formula & method & remark & work of separation [J/m²] \\
\hline
BL TlSiTe$_3$ & ML-r2SCAN+rVV10 & this method failed a lab check & 0.307 \\
bilayer InPS3 & ML-r2SCAN+rVV10 & this method failed a lab check & 0.238 \\
BL Ti$_3$Se$_2$ & ML-r2SCAN+rVV10 & this method failed a lab check & 0.464 \\
BL FeC$_2$N$_2$S$_2$ & ML-r2SCAN+rVV10 & this method failed a lab check & 0.217 \\
bilayer CdPb2O2Cl2 & ML-r2SCAN+rVV10 & this method failed a lab check & 0.358 \\
BL RbCSeO$_3$F$_3$ & ML-r2SCAN+rVV10 & this method failed a lab check & 0.165 \\
BL AuSe & ML-r2SCAN+rVV10 & this method failed a lab check & 0.400 \\
BL GaSeS$_3$ & ML-r2SCAN+rVV10 & this method failed a lab check & 0.269 \\